* CoSn2 on AlGaAs2(001): ML-r²SCAN interface energy 0.73 J/m²